Estimates for ideal, clean interfaces

tetragonal Nb<sub>3</sub>B<sub>2</sub> (110) on a hexagonal ZnO (0001)A substrate by estimated r²SCAN+rVV10 (remark: this method failed a lab check: work of separation) -> ideal work of separation 3.78 J m⁻²
hexagonal Ho (10-10) on an α-Pt<sub>2</sub>Si (100) substrate by estimated r²SCAN+rVV10 -> ideal work of separation 3.98 J m⁻²
hexagonal NbAu<sub>2</sub> (11-20) on an orthorhombic LaAsTe (001) substrate by estimated r²SCAN+rVV10 (remark: this method failed a lab check: work of separation) -> ideal work of separation 1.94 J m⁻²
Fddd TiGe2(111) on C2/m Ga2O3(100) by estimated r²SCAN+rVV10 (remark: this method failed a lab check: work of separation) -> ideal work of separation 0.43 J m⁻²
Cmcm VB(010) on I41/amd ZrSiO4(110) by estimated r²SCAN+rVV10 (remark: this method failed a lab check: work of separation) -> ideal work of separation 1.97 J m⁻²
grossite CaAl<sub>4</sub>O<sub>7</sub> (100) on a monoclinic In<sub>6</sub>S<sub>7</sub> (001) substrate by estimated r²SCAN+rVV10 -> ideal work of separation 0.61 J m⁻²
hexagonal MnSb (10-10) on a fcc Al (110) substrate by estimated r²SCAN+rVV10 -> ideal work of separation 1.75 J m⁻²
Al (111)/ZrC (001) by estimated r²SCAN+rVV10 (remark: this method has passed no lab check, and failed one on pairs that react) -> ideal work of separation 2.18 J m⁻²